Machine-learning estimates, not calculations

Compound  Theory  Remark  Work of separation [J/m²]
cubic TiN(100)/cubic RbCl(100) interface  surrogate r2SCAN+rVV10  this method failed a lab check: work of separation  0.33
hexagonal NbSe₂(0001)/rhombohedral Y₂C(101̄4) interface  surrogate r2SCAN+rVV10  -  1.98
monoclinic Nb₂Se₃(101̄)/tetragonal MnAl(001) interface  surrogate r2SCAN+rVV10  -  1.62
cubic KMgF₃(100)/trigonal MgBr₂(0001) interface  surrogate r2SCAN+rVV10  -  0.2
Fm-3m Ag(110) on Fm-3m Cs2SnCl6(100)  surrogate r2SCAN+rVV10  this method failed a lab check: work of separation  0.27
cubic Cu(111)/rhombohedral ZnPdF₆(0001) interface  surrogate r2SCAN+rVV10  this method failed a lab check: work of separation  2.34
tetragonal NbIr(110)/cubic SrPd₂(100) interface  surrogate r2SCAN+rVV10  -  3.54
trigonal Ag₂F(101̄0)/cubic Mo(111) interface  surrogate r2SCAN+rVV10  -  2.71
monoclinic TaSb₂(101̄)/cubic TmAu(110) interface  surrogate r2SCAN+rVV10  -  1.81
Ce(001) coating on rock salt-structured TiN(110)  surrogate r2SCAN+rVV10  this method has passed no lab check, and failed one on pairs that react  3.43
P6/mmm ZrB2(0001) on P63mc PbI2(0001)  surrogate r2SCAN+rVV10  this method failed a lab check: work of separation  1.17
orthorhombic Mo₂C(111)/cubic AuZn(100) interface  surrogate r2SCAN+rVV10  -  3.46
Ag(001) coating on rhombohedral MoB2-structured MoB₂(011̄2)  surrogate r2SCAN+rVV10  this method has passed no lab check, and failed one on pairs that react  2.45
trigonal PdTe₂(0001)/cubic ScSb(100) interface  surrogate r2SCAN+rVV10  -  0.63
C2/m CuNbO3(110) on I-42d AgInSe2(101)  surrogate r2SCAN+rVV10  -  0.6
cubic Ti₃AlC(100)/hexagonal Ti₂AlC(0001) interface  surrogate r2SCAN+rVV10  -  3.99